Output of a DFT surrogate.

We ran ML-r2SCAN on Al₆Cr₂CoAg₃ (space group I4̄m2, No. 119) and found that its width of the hyperbolic frequency range is 0.00 eV.
We ran ML-r2SCAN on Ca₆AgSn₄Ge₈Au₅ (space group C2/m, No. 12) and found that its width of the hyperbolic frequency range is 0.00 eV.